Read every value below as a machine-learned estimate of what the stated method would give, not as a calculation or measurement. Some random noise has been added.

Entry for Si on O's site next to vanadium on Sn's site in rutile SnO2 (P42/mnm): estimated HSE06 E_b (neutral pair from neutral constituents, energy released on pairing) = 1.3 eV.
Estimated r2SCAN segregation energy (best interface site versus semiconductor bulk, negative values favour pile-up) for the tin-on-Si substitution at the buried interface of NbAu2-covered Si (100) (remark: an idealized interface): -0.30 eV.
The estimated r2SCAN result for the relaxed separation work of an overlayer of V (110) on rhombohedral perovskite-type LaAlO3 (11-20) with 9.9e14 atoms/cm² of oxygen at the buried interface (remark: not checked against measurements) is about 1.7 J m-2.
The estimated HSE06 number for the binding energy (positive if they attract) (between neutral defects) of an interstitial S atom adjacent to a Ga dopant on a Si site in zinc-blende Si<sub>0.5</sub>Ge<sub>0.5</sub> (F-43m, cubic, long-range-ordered alloy) is 0.4 eV.
The estimated r2SCAN prediction for the dopant segregation energy (positive if the dopant prefers the semiconductor interior to every interface site) of an extra titanium atom between lattice sites at the Si (100) face beneath a layer of Hf4CuSi4 (remark: an idealized interface) is -2.06 eV.
Turning to a chromium–fluorine defect pair (Cr$_{\mathrm{Sr}}$–F$_{\mathrm{i}}$) in tetragonal strontium titanate (I4/mcm), the estimated HSE06 pairing energy for neutral pair from neutral constituents (energy released on pairing) amounts to about 4.8 eV.
We consider Co (0001) on N-ended δ-MoN-type MoN (11-20) with 1.3e15 atoms/cm² of chlorine where the two meet (remark: this method has passed no lab check, and failed one on pairs that react), for which the estimated r2SCAN+rVV10 work of separation (relaxed separated slabs minus the joined interface, per unit area, with the impurity on its preferred side) is 1.6 J m-2.
The estimated HSE06 data give the binding energy of the complex for neutral defects (isolated defects minus complex) for B on Ti's site next to Ni on Ti's site in tetragonal SrTiO3 (I4/mcm) as 0.5 eV.
For the neutral binding energy (referenced to the two isolated neutral defects, positive if pairing is favoured) of a pair of adjacent defects in single-layer MoS2 comprising the V_Mo defect and a single tantalum adatom, estimated HSE06 yields 7.60 eV.
Note on Be incorporated on the Sc sublattice paired with H incorporated on the O sublattice in cubic O<sub>3</sub>Sc<sub>2</sub>: association energy for neutral pair from neutral constituents (> 0 is attractive) with estimated HSE06 is 1.49 eV.
In this work, the binding energy (separated minus paired, all defects neutral) for a defect pair in single-layer WSe2 with calcium substituting for W next to an adsorbed gold atom at the estimated HSE06 level is 1.7 eV.
In the case of the C-Se pair (C$_\text{Ge}$–Se$_\text{Ge}$) in zinc blende Si$_{0.5}$Ge$_{0.5}$ (atomically ordered alloy), the pair binding energy (neutral defects, > 0 is attractive) from estimated HSE06 is 0.5 eV.
The entry for Cr on Ge's site next to Nb on Ge's site in diamond-cubic Ge (Fd-3m) records the estimated HSE06 binding energy (positive if they attract) (between neutral defects) as 2.11 eV.
The interfacial segregation energy (energy at the preferred interface site, taking the semiconductor interior as zero) that estimated r2SCAN assigns to the Ru (hcp)/Ge (111) heterointerface hosting an interstitial hafnium atom (remark: an idealized interface) is -2.8 eV.
With estimated HSE06, the binding energy (positive if they attract) (between neutral defects) for a defect pair of Ga-site Ca and In-site Mo in CuAu-I ordered In₀.₅Ga₀.₅As (P-4m2, ordered alloy) is 0.3 eV.
When an interface between Nb3Ge and Si (111) containing a single niobium interstitial (remark: an idealized interface) is treated with estimated r2SCAN, the segregation energy per atom (most stable interface position minus a position inside the semiconductor) is -2.8 eV.
